Estimates, from a fitted model

# ML-estimated hardness [GPa]; ML-estimated incompressibility [GPa]; ML-estimated melting point [kelvin]
Ta0.6V0.4C is 33.2 317 3266
Sb$_{5}$NO$_{10}$ is 7.0 79 1230
AlAgCl$_{4}$ is 0.78 13.3 470
FeOs is 5.5 299 2272
Y$_{2}$MgSi$_{2}$ is 6.6 79 1923
YLu2InBr2O5 is 4.39 80 1866
Ni0.99Pd0.08Se1.96N0.04 is 3.18 78 1016
Zn$_{1.8}$Co$_{0.2}$GeO$_{4}$ is 5.6 120 1619